Estimates, from a fitted model

For each compound: ML-estimated bandgap [electronvolts]; ML-estimated room-temperature thermal conductivity [W/(m K)]
cesium platinum sulfide Cs$_2$PtS$_2$, 1.91 1.31
Lu$_{0.21}$Tb$_{0.79}$AsO$_4$, 5.42 7.0
ZnSc$_2$S$_{3.57}$Se$_{0.43}$, 1.97 2.96
Nb$_{2.8}$Ta$_{0.2}$TlVCl$_{11}$, 1.06 1.32
Sb$_{1.85}$Bi$_{0.15}$Te$_3$, 0.23 1.18
strontium neodymium niobium oxide Sr$_2$NdNbO$_6$, 3.88 1.82
Cs$_2$SiSe$_3$, 2.87 0.64
Li$_{1.9}$H$_{0.1}$O$_2$, 3.07 3.77
C$_4$H$_{19}$Cs$_{19}$Hg$_7$N$_4$S$_{19}$ (Cmcm), 2.64 0.465
Cs$_2$AgBr$_2$I$_{0.92}$Cl$_{0.08}$, 3.51 0.246
InSnSbS, 0.50 5.6
Cu$_2$Zn$_{0.37}$Cd$_{0.63}$SnS$_4$, 1.38 2.84
Cu$_{1.845}$Ni$_{0.205}$Mg$_{0.98}$Sn$_{0.99}$Se$_4$, 1.21 2.08
Cu$_{6.72}$Pd$_{0.28}$MgSe$_5$I, 1.29 0.75
magnesium tin arsenide MgSnAs$_2$, 1.11 5.6
In$_2$Na$_2$Se$_3$O, 2.42 1.31
Hg$_{0.39}$Pd$_{0.5}$S$_{0.5}$Se$_{0.61}$, 1.14 1.46
Na$_{0.6}$K$_{1.4}$In$_3$CuSe$_6$, 1.68 0.81
Mn$_{0.22}$Mg$_{0.88}$Ga$_{1.8}$Si$_{0.1}$Se$_4$, 2.61 1.77
DyRuO3, 0.70 3.71
MoZnSrMnO$_6$, 1.98 1.68
titanium strontium cadmium oxide TiSr$_{0.04}$Cd$_{0.96}$O$_3$, 3.55 2.99
Ga$_{0.5}$In$_{0.5}$P$_{0.113}$Sb$_{0.887}$, 0.44 3.62
SrAsCuTe3, 0.83 0.88
Cl6 Cs3 Ho1, 6.79 0.69
AlAs0.34Sb0.66, 1.67 22.6
BaF$_{1.8}$Cl$_{0.2}$, 8.75 2.47
calcium zinc oxide CaZnO$_2$, 4.38 4.69
Eu3P4S9, 1.97 1.54
Li$_{0.1}$Na$_{0.9}$SbSe$_2$O$_7$, 4.19 2.00
BaHg1.94Sn0.06N2, 0.95 1.91
MnBaSeF, 2.12 3.13